Estimates for ideal, clean interfaces

Ir(100) grown on rhombohedral BaTiO3(11-20) by ML-estimated r²SCAN+rVV10 (remark: this method failed a lab check: work of separation) → work of separation 1.6 J m-2
BiOCl(001) grown on ε-GaSe(0001) by ML-estimated r²SCAN+rVV10 → work of separation 0.2 J m-2
Os(0001) grown on BeTe(111)B by ML-estimated r²SCAN+rVV10 (remark: this method failed a lab check: work of separation) → work of separation 1.7 J m-2
TiSi2(021) (Cmcm) grown on HoN(100) by ML-estimated r²SCAN+rVV10 (remark: this method failed a lab check: work of separation) → work of separation 1.8 J m-2
MgBr2(0001) grown on SiO2(110) (I-42d) by ML-estimated r²SCAN+rVV10 → work of separation 0.2 J m-2
BaBr2(100) grown on Tl2PtCl6(100) by ML-estimated r²SCAN+rVV10 → work of separation 0.2 J m-2
rhombohedral Al2O3(01-12) grown on BaAu2O4(110) by ML-estimated r²SCAN+rVV10 → work of separation 1.3 J m-2
Mo3Al2C(110) grown on NiAs(10-10) by ML-estimated r²SCAN+rVV10 → work of separation 2.8 J m-2
ZrMo2(111) grown on Sr3V2O8(0001) by ML-estimated r²SCAN+rVV10 (remark: this method failed a lab check: work of separation) → work of separation 2.1 J m-2
TaSi2(10-10) grown on Os(10-11) by ML-estimated r²SCAN+rVV10 → work of separation 5.2 J m-2
Ba(110) on SiC(110) (zinc blende structure) by ML-estimated r²SCAN+rVV10 (remark: this method failed its lab check) → work of separation 2 J m-2
ScPt3(100) grown on Ta2C(0001) by ML-estimated r²SCAN+rVV10 → work of separation 6.1 J m-2